Estimates for ideal, clean interfaces

{"compound": "SrMg(100) (Pm-3m)/tungsten(110) (Im-3m) interface", "method": "surrogate r2SCAN+rVV10", "work of separation (WoS) [J m-2]": 2.52}
{"compound": "nickel ditelluride (0001) (P-3m1)/Sb2Te(0001) (P-3m1) interface", "method": "surrogate r2SCAN+rVV10", "work of separation (WoS) [J m-2]": 0.36}
{"compound": "diyttrium carbide (10-14) (R-3m)/platinum manganese (001) (P4/mmm) interface", "method": "surrogate r2SCAN+rVV10", "work of separation (WoS) [J m-2]": 2.88}
{"compound": "TiRe(100) (Pm-3m)/Ni3Ge(100) (Pm-3m) interface", "method": "surrogate r2SCAN+rVV10", "work of separation (WoS) [J m-2]": 5.43}